Values estimated by a neural network for known or invented materials:

crystal & symmetry & method & workfunction [eV] \\
\hline
Sc$_4$CoFe$_3$(104) slab & #123 & ML-r2SCAN meta-GGA & 3.74 \\
Hf$_4$NiRh(310) slab & #97 & ML-r2SCAN meta-GGA & 3.88 \\